Estimates for ideal, clean interfaces

Formula, Theory, Remark, Work of separation [J/m²]
orthorhombic NiB(010) with a cubic VN(100) overlayer, ML-r2SCAN+rVV10, -, 2.68
TiO2(001) (brookite type) covered by Ce(001), ML-r2SCAN+rVV10, this method failed a lab check: a work of adhesion's change between two substrates, 2.38